Output of a DFT surrogate for real and hypothetical materials.

When glassy SiO$_{2}$–Y$_{2}$O$_{3}$ (68.4 mol% SiO$_{2}$, 31.6 mol% Y$_{2}$O$_{3}$) is calculated with ML-r2SCAN with HSE06's shift (remark: a learned potential made the glass; this method failed a lab check), the estimated band gap energy by the Tauc method is 6.3 eV.

When ZnTe (001) with a Cr overlayer is calculated with ML-r2SCAN meta-GGA, the interface energy per unit area is 2.0 J/m^2.

When Hf$_{2}$Sc$_{9}$Cu$_{3}$P$_{7}$ (space group P$\bar{6}$2m) is calculated with ML-r2SCAN meta-GGA, the estimated bandgap energy is 0.0 eV.

We ran ML-r2SCAN with HSE06 band edges on InAlAs$_{2}$ (110) with an Au$_{2}$Ga overlayer (remark: this method failed a lab check) and found that its Φ$_{Bn}$ is 0.7 eV.